| formula | space group | functional | n(0) |
|---|---|---|---|
| GaCrF6 | Fm-3m, no. 225 | ML-r²SCAN+U shifted to the HSE06 gap | 1.461 |
| TaAsO4 | P21, no. 4 | ML-r²SCAN shifted to the HSE06 gap | 2.05 |
| LaGaV2O8 | P-3m1, no. 164 | ML-r²SCAN shifted to the HSE06 gap | 1.99 |
| Na5Al3F14 | P21/c, no. 14 | ML-r²SCAN+U shifted to the HSE06 gap | 1.370 |